Surrogate-model predictions for known or invented materials (not calculations)

With ML-HSEsol, we obtain for CeI2Br6 (space group No. 15) (remark: without LO-TO splitting) a highest-frequency Γ mode without LO–TO splitting of 219 1/cm.
With ML-r2SCAN, we obtain for Li2TeO4·H2O (space group No. 4) (remark: without LO-TO splitting) a highest-frequency Γ mode without LO–TO splitting of 3706 1/cm.
With ML-r2SCAN, we obtain for Ag3ReO4Se (space group No. 198) (remark: without LO-TO splitting) a highest-frequency Γ mode without LO–TO splitting of 915 1/cm.
Calculations on chalcopyrite Ga2AsSb with ML-r2SCAN (remark: without LO-TO splitting) yield a highest-frequency Γ mode without LO–TO splitting of 254 1/cm.
With ML-r2SCAN, we obtain for MgZrMn4 (space group No. 216) (remark: without LO-TO splitting) a highest-frequency Γ mode without LO–TO splitting of 308 1/cm.
Calculations on Y4ScTeSe9Br5 (space group No. 15) with ML-r2SCAN+rVV10 (remark: without LO-TO splitting) yield a highest-frequency Γ mode without LO–TO splitting of 275 1/cm.
Calculations on CsXeF7 (caesium heptafluoroxenate) (space group No. 198) with ML-r2SCANh (remark: without LO-TO splitting) yield a highest-frequency Γ mode without LO–TO splitting of 578 1/cm.
With ML-r2SCAN, we obtain for Li2Cr2O7 (lithium dichromate) (space group No. 118) (remark: without LO-TO splitting) a highest-frequency Γ mode without LO–TO splitting of 1052 1/cm.
With ML-r2SCAN, we obtain for CsK2Cu3P2 (space group No. 166) (remark: without LO-TO splitting) a highest-frequency Γ mode without LO–TO splitting of 373 1/cm.
Calculations on Ca4LaPo6 (space group No. 167) with ML-r2SCAN (remark: without LO-TO splitting) yield a highest-frequency Γ mode without LO–TO splitting of 175 1/cm.
With ML-r2SCAN+U, we obtain for Mn2ScSbO6 (space group No. 161) (remark: without LO-TO splitting) a highest-frequency Γ mode without LO–TO splitting of 717 1/cm.
With ML-r2SCAN, we obtain for Cu2CdSn3S8 (space group No. 166) (remark: without LO-TO splitting) a highest-frequency Γ mode without LO–TO splitting of 352 1/cm.